Surrogate-model predictions

Task: estimate the estimated DFT-HSE06 result for V(Zn)–As(O) in wurtzite zinc oxide (remark: shallow levels aren't counted).
Answer: transition level above valence band (+1/-1) 1.78 eV

Task: estimate the ML-estimated DFT-HSE06 result for Mg on Si's site next to Re on Si's site in alpha-quartz SiO2 (P3221) (remark: shallow levels aren't counted).
Answer: transition level above valence band (+2/+1) 1.14 eV

Task: estimate the estimated DFT-HSE06 result for vanadium (V, which isn't a vacancy) on Si's site next to interstitial H in diamond cubic Si (Fd-3m) (remark: shallow levels aren't counted).
Answer: transition level above valence band (+2/+1) 0.07 eV

Task: estimate the ML-DFT-HSE06 result for W(Ga)–Na(Ga) in cubic gallium antimonide (remark: shallow levels aren't counted).
Answer: transition level above valence band (0/-1) 0.06 eV

Q: What does ML-estimated DFT-HSE06 give for Lu on Ga's site next to Ti on Ga's site in wurtzite GaN (P63mc) (remark: shallow levels aren't counted)?
A: The transition level above valence band (+1/0) is 2.86 eV.

Task: estimate the surrogate DFT-HSE06 result for Li(i)–F(N) in boron nitride (BN) (F-43m) (remark: shallow levels aren't counted).
Answer: transition level above valence band (+1/-1) 4.3 eV

Q: What does ML-DFT-HSE06 give for As on C's site next to Sc on Si's site in 4H-SiC (P63mc) (remark: shallow levels aren't counted)?
A: The transition level above valence band (+1/0) is 0.36 eV.

Task: estimate the ML-estimated DFT-HSE06 result for Mn(i)–Be(i) in β-gallium oxide (remark: shallow levels aren't counted).
Answer: transition level above valence band (+5/+4) 1.03 eV

Q: What does surrogate DFT-HSE06 give for Br on Ge's site next to Ga on Si's site in zinc-blende SiGe (F-43m) (an ordered alloy) (remark: shallow levels aren't counted)?
A: The transition level above valence band (+1/0) is 0.68 eV.

Q: What does surrogate DFT-HSE06 give for Re(Al)–Ca(Al) in α-alumina (remark: shallow levels aren't counted)?
A: The transition level above valence band (+3/+2) is 0.9 eV.

Task: estimate the ML-estimated DFT-HSE06 result for Li on Ga's site next to O on P's site in zinc-blende GaP (F-43m) (remark: shallow levels aren't counted).
Answer: transition level above valence band (0/-1) 0.2 eV

Task: estimate the ML-predicted DFT-HSE06 result for Zr(Mg)–Hf(Mg) in rock-salt magnesium oxide (remark: shallow levels aren't counted).
Answer: transition level above valence band (+3/+2) 4.37 eV